At the ML-r2SCAN+rVV10 level, monoclinic InAl2Sb3 (Cc, No. 9) shows an average phonon wavenumber of 172 cm-1. According to ML-r2SCAN+rVV10, monoclinic Ca2ZnBiAs (P21/m, No. 11) has an average phonon wavenumber of 131 cm-1. At the ML-r2SCAN level, cubic CuMnCr4S8 (F-43m, No. 216) shows an average phonon wavenumber of 240 cm-1. According to ML-r2SCAN, LaCu2PuO2Te2 (C2) has an average phonon wavenumber of 167 cm-1. At the ML-r2SCAN level, tetragonal Mg3MnNi2IrO10 (I4mm, No. 107) shows an average phonon wavenumber of 388 cm-1. According to ML-r2SCAN+U, monoclinic Sr2HoMoO6 (P21/c, No. 14) has an average phonon wavenumber of 296 cm-1. At the ML-r2SCAN+U level, monoclinic Y2Zr4TcNi2O15 (C2/c, No. 15) shows an average phonon wavenumber of 351 cm-1. According to ML-r2SCAN, cubic V3Mo3C (Fd-3m, No. 227) has an average phonon wavenumber of 268 cm-1. At the ML-r2SCAN+rVV10 level, Ba2SrGa2As4 (C2/m) shows an average phonon wavenumber of 126 cm-1. According to ML-r2SCAN+U, Ag2CoScO4 (P-3m1) has an average phonon wavenumber of 351 cm-1. At the ML-r2SCAN+U level, trigonal BaNiTeO6 (P312, No. 149) shows an average phonon wavenumber of 389 cm-1. At the ML-r2SCAN level, tetragonal Ag6GeO4(TeO4) (I41/amd, No. 141) shows an average phonon wavenumber of 276 cm-1. At the ML-r2SCAN+rVV10 level, cubic NaMg2AlS4 (I-43m, No. 217) shows an average phonon wavenumber of 246 cm-1. At the ML-r2SCAN+U level, Be3Mn4Ge3O12Te (P-43n) shows an average phonon wavenumber of 415 cm-1. At the ML-r2SCAN level, Ag2O (Cmcm) shows an average phonon wavenumber of 191 cm-1. According to ML-r2SCAN+U, SrTeO4 (R-3m) has an average phonon wavenumber of 357 cm-1.